Estimates, from a fitted model

# ML-estimated fundamental band gap [electron volts]; ML-estimated Debye temperature [K]
KZrScS4, 1.97 288
KBaEr6PS13, 2.50 270
Tl2Ga2Te6WS2, 1.00 147
Li0.75Cs0.25VCuO4, 2.04 410
RbCl0.9F0.1, 8.20 172
La2Ga0.33Sb0.8Sc0.2S5, 1.92 268
Rb3Tb3Zr2S10, 2.15 245
EuZnSiSe4, 2.42 216
CsLaGeSe4 [No. 19], 2.54 159
ZrSb18Ag9Fe3C19, 1.38 209
CrBi1.9In0.1Pb6O12, 2.15 189
AlV0.4P0.6O4, 3.98 486
Ge0.9Si0.1O2, 5.14 415
Rb2Nb0.6PtI5.4, 1.06 105
Na6Sn2O7, 3.61 432
La0.95Ce0.05As3O9 [No. 20], 5.08 354
Zn0.94Sr0.06O, 3.20 403
Li2AgP, 1.32 349
Tl4MnI6, 2.72 100
BaNa2SiSe4, 3.30 207
CsPrCuTe3, 0.96 152
Ba2SiSe2S2 [No. 11], 3.42 205
Cs2B3Se6, 2.56 131
EuLuAgSe3 [No. 63], 1.78 197
Ca3Se2MoO10, 3.95 357
K2In2SnS6, 2.57 199
K3Al3Si7Se20, 3.01 203
Te0.3B0.7, 1.72 418
Cd4Sn0.1Ge0.9S6Co0.005, 2.47 224
LuMn0.95Rh0.05O3, 1.14 427
In0.6Ga1.4HgSe4, 1.84 193
Mg4Al2Zn9S2O14, 3.76 467